Surrogate-model predictions (not first-principles results).

Calculations on an orthorhombic Pt₂Ge₃(100)/C49 zirconium disilicide (001) junction with ML-r2SCAN+rVV10 (remark: this method failed a lab check) yield a work of separation of 2.65 J/m^2. Calculations on Pa₆GaCl₁₅ in Im3̄m with ML-r2SCAN+rVV10 yield a free-carrier plasma frequency of 0.64 eV. With ML-HSE06, we obtain for C_O in BaPdTeO₆ in P312 (remark: further charges may be stable) a (0/1-) level relative to the valence band maximum of 2.69 eV. With an ML model of a dielectric-dependent hybrid + SOC, we obtain for the β-Al₁.₅In₀.₂₅Ga₀.₂₅O₃/β-AlGaO₃ heterojunction, (2̄01) orientation, at the in-plane lattice constant of β-Al₁.₂₅In₀.₅Ga₀.₂₅O₃ (remark: this method failed a lab check) a VBO (β-Al₁.₅In₀.₂₅Ga₀.₂₅O₃ relative to β-AlGaO₃) of -0.03 eV. Calculations on a CsBiS₂(110) slab in C2/c with ML-r2SCAN+rVV10 yield an E_vac − E_VBM of 4.12 eV. With ML-r2SCAN+rVV10, we obtain for CsAgCu₂S₂ in C2/m a B0 of 19.2 GPa. With ML-HSE06 + SOC, we obtain for Al0.1875Ga0.8125As/Si0.75Ge0.25 on Si0.78125Ge0.21875(001) (remark: this method failed a lab check) a CBO (Si₀.₇₅Ge₀.₂₅ relative to Al₀.₁₈₇₅Ga₀.₈₁₂₅As) of -0.34 eV. With ML-r2SCAN+rVV10 with HSE06 band edges, we obtain for copper(001) in contact with scandium oxide (110) an n-type SBH of 2.23 eV. Calculations on N₃₀H₂₂ in P1̄ with ML-HSE06 yield a predicted energy gap of 5.53 eV. Calculations on K₈ZnGePt₂O₈ in P3 with ML-r²SCAN yield a predicted energy gap of 0.92 eV. With ML-r²SCAN, we obtain for V_Ta⁰ in Ga₃TaN in Cmcm (Ta-rich) a formation enthalpy of 1.90 eV. With ML-r²SCAN, we obtain for Y₃Ta₄TiP₂ in C2/m a B0 of 114 GPa.